Learned estimates of DFT results for real and hypothetical materials:

ML-r2SCAN gives rhombohedral Al12Rh6Sr [R-3m] an imaginary part of the interband dielectric function at 2 eV of 14.5.

ML-r2SCAN gives AuZn6Ga [P-1] a TD of 239 K.

ML-r2SCAN predicts that monoclinic Ga2InNb3Si5 [C2/m] has a fraction of daylight transmitted by a 10-nm-thick film of 19.2 %.

ML-r2SCAN shifted to the HSE06 gap gives triclinic Ta4La3AcBa8N16 [P1] a real part of the refractive index for E ∥ c at 589 nm of 2.56.

ML-r2SCAN predicts that triclinic Ag3Fe3V3TeSe10 [P-1] has a gap to the next-higher conduction band in the same spin channel of 0.02 eV.

ML-r2SCAN predicts that monoclinic Sc4Cl3 [C2/m] has a vibrational Helmholtz free energy at 200 K of 16.2 meV/atom.

ML-r2SCAN and HSE06 predicts that monoclinic Ga7Gd24BO48 [Cm] has a sum of infrared (IR) band intensities of 35036 km/mol.

ML-r2SCAN with HSE06 band edges gives an Ag-site vacancy (V_Ag) in orthorhombic Ag2PS3 [P212121] (in the growth that favours it most) (remark: further charges may be stable) a formation energy in the +1 charge state with the Fermi level at the valence band maximum of 1.03 eV.